Machine-learning estimates, not calculations

ZnO (zinc oxide), Ni-F pair (Ni(Zn)–F(i)) by surrogate HSE -> pair binding energy (energy cost of separating the pair) for Ni(Zn)^{×} + F(i)^{•} ⇌ (Ni(Zn)-F(i))^{•} 0.79 eV